Properties predicted by machine learning for materials that may not exist (not first-principles results)

[ML-r²SCAN+rVV10 with HSE06 band edges] orthorhombic SiS2(010)/tetragonal BaTiO3(100), lattice match 3: ΔEv (SiS2 relative to BaTiO3) = -0.34 eV
[ML-DFT (r2SCAN)] TiSi4P4 (space group P1) (remark: without LO-TO splitting): ω_max(Γ) = 502 cm-1